Surrogate-model predictions

film of YSi(010) [Cmcm] on BaPdS2(010) [Cmcm] by surrogate r2SCAN+rVV10 (remark: this method failed a lab check: work of separation) → work of separation W_sep 1.35 J/m²